compound & symmetry & functional & remark & highest Γ-point phonon frequency [cm⁻¹] \\
\hline
Be3Al2SiS8 & P-4 & ML-DFT-r2SCAN & without LO-TO splitting & 604 \\
MnCrTi$_3$(PO$_4$)$_6$ & P1, #1 & ML-r²SCAN+U & without LO-TO splitting & 1237 \\
Hf$_2$Pd$_2$AlCr & I-42d, #122 & ML-DFT-r2SCAN & without LO-TO splitting & 314 \\
Mg$_8$NbInCo$_3$O$_{18}$ & R3, #146 & ML-r²SCAN+U & without LO-TO splitting & 717 \\